Machine-learning estimates for possibly hypothetical materials (not calculations):

When the Al3Sc(111)–BeO(10−10) (wurtzite type) interface is calculated with ML-r2SCAN+rVV10 with HSE06 band edges, the electron injection barrier is 4.77 eV.
When ZrPb in contact with a-ZrO2 is calculated with ML-r2SCAN meta-GGA (remark: a learned potential made the glass; this method failed a lab check), the effective metal work function is 3.74 eV.
We ran ML-r2SCAN meta-GGA on Sb3Y in contact with a-SiO2 (remark: a learned potential made the glass) and found that its unrelaxed W_sep is 0.42 J/m^2.
When Ba6Cu5Ge4Zn26 (P4/mmm) is calculated with ML-r2SCAN meta-GGA, the ω_p is 3.37 eV.